- bilayer AsI3: ML-r2SCAN+rVV10 (remark: this method failed a lab check) work of separation 0.209 J/m²
- bilayer ZrSSe: ML-r2SCAN+rVV10 (remark: this method failed a lab check) work of separation 0.279 J/m²
- bilayer Bi2Se3: ML-r2SCAN+rVV10 (remark: this method failed a lab check) work of separation 0.287 J/m²
- bilayer HgBr2: ML-r2SCAN+rVV10 (remark: this method failed a lab check) work of separation 0.234 J/m²
- bilayer PtSO3: ML-r2SCAN+rVV10 (remark: this method failed a lab check) work of separation 0.337 J/m²
- bilayer YCl3: ML-r2SCAN+rVV10 (remark: this method failed a lab check) work of separation 0.149 J/m²
- bilayer GaTe: ML-r2SCAN+rVV10 (remark: this method failed a lab check) work of separation 0.232 J/m²
- bilayer GeP2: ML-r2SCAN+rVV10 (remark: this method failed a lab check) work of separation 0.301 J/m²
- bilayer HfTeS4: ML-r2SCAN+rVV10 (remark: this method failed a lab check) work of separation 0.256 J/m²
- bilayer Nb2CSe2: ML-r2SCAN+rVV10 (remark: this method failed a lab check) work of separation 0.386 J/m²
- bilayer BiSbTe3: ML-r2SCAN+rVV10 (remark: this method failed a lab check) work of separation 0.308 J/m²
- bilayer Nb2Te2Cl7F2: ML-r2SCAN+rVV10 (remark: this method failed a lab check) work of separation 0.221 J/m²
- bilayer SAs2: ML-r2SCAN+rVV10 (remark: this method failed a lab check) work of separation 0.294 J/m²
- bilayer ReBa2Cl6: ML-r2SCAN+rVV10 (remark: this method failed a lab check) work of separation 0.272 J/m²
- bilayer WS2: ML-r2SCAN+rVV10 (remark: this method failed a lab check) work of separation 0.344 J/m²
- bilayer TiAgP2Se6: ML-r2SCAN+rVV10 (remark: this method failed a lab check) work of separation 0.265 J/m²